ML-r2SCAN+rVV10 predicts that H₃₄C₃₀S₂NO₂ (P2, No. 3) has a formation energy of -0.08 eV/atom.
ML-r2SCANh predicts that the bismuth tantalum oxide BiTaO₄ (Cc, No. 9) has an electronic permittivity of 5.15.
ML-r2SCAN+rVV10 gives the lithium gallium carbide LiGaC (F4̄3m, No. 216) a bulk modulus of 136 GPa.
ML-r2SCAN predicts that the titanium tungsten silicide TiW₃Si₂ (Fdd2, No. 43) has a bulk modulus of 254 GPa.
ML-r2SCAN gives the titanium gold antimonide Ti₃AuSb₅ (Pmmn, No. 59) a formation energy of -0.36 eV/atom.
ML-r2SCAN+rVV10 gives the zinc mercury sulfide Zn₂HgS₃ (Pm, No. 6) a static dielectric constant of 11.7.
ML-r2SCAN predicts that the manganese niobium chromium boride Mn₃Nb₄Cr₂B₃ (Pm, No. 6) has a bulk modulus of 203 GPa.
ML-r2SCAN gives AlCuTeS (Cc, No. 9) a hole mass of 0.74 m_e.
ML-r2SCAN gives the (110) surface plane of iron telluride Fe₁₁Te₅ (Pm3̄m, No. 221) an adsorption energy of OH by r2SCAN of -0.62 eV.
ML-r2SCAN+U gives ZnFe2(TaO4)2(OH)2 (P21/c) a shear modulus of 60 GPa.
ML-r2SCAN predicts that the hafnium vanadium tungsten silicide HfVWSi₂ (P4/mbm, No. 127) has a bulk modulus of 203 GPa.
ML-r2SCAN+rVV10 gives the (101) surface plane of rubidium thallium tantalum selenide RbTl₂TaSe₄ (I4̄2m, No. 121) (from the bulk band edges) an ionization energy of 4.78 eV.
ML-r2SCAN gives a ZrMo₂/CdSe (101̄0) stack an interface energy of 0.24 J/m².
ML-r2SCAN predicts that a dilute Ge solute in Ru (Fm-3m) has a heat of solution from its element of 0.02 eV.
ML-r2SCAN gives crystalline Tc3Sb on amorphous HfO2 (remark: a learned potential made the glass; this method failed a lab check) an effective work function of 4.34 eV.
ML-r2SCAN with HSE06 band edges predicts that a Pt₃Sn/c-BN (110) stack (remark: this method failed a lab check) has an electron barrier of 2.79 eV.